Machine-learning estimates (not first-principles results):

lead(II) tellurate (231) [#88] was studied in ML-r2SCAN, where its ionization energy equals 6.93 eV.
disodium sulfide (001) [#14] was studied in ML-r2SCAN, where its ionization energy equals 3.97 eV.
ScAgSrSe$_{2}$S (010) [#63] was studied in ML-r2SCAN+rVV10, where its ionization energy equals 3.38 eV.
lanthanum sesquiselenide (010) [#70] was studied in ML-r2SCAN, where its ionization energy equals 5.28 eV.
Within ML-r2SCAN, the (11-20) surface of BeO [P63mc] is found to have an ionization energy of 7.57 eV.
Within ML-r2SCAN+rVV10, Ag$_{2}$GeSeS$_{2}$ (100) [#44] is found to have an ionization energy of 5.67 eV.
Al$_{3}$PSe$_{3}$ (131) [#36] was studied in ML-r2SCAN, where its ionization energy equals 5.99 eV.
The (0001) surface of Cs4MgMnSn2Te8 [R-3] was studied in ML-r2SCAN+rVV10, where its ionization energy equals 3.63 eV.